| Compound | Symmetry | Functional | Direct absorption onset at α = 1 μm⁻¹ [eV] |
|---|---|---|---|
| AlPaO4 | P4/nbm | ML-r2SCAN+U shifted to the HSE06 gap | 4.59 |
| RbCa2(SeO3)2(OH) | P-1 | ML-r2SCAN shifted to the HSE06 gap | 6.06 |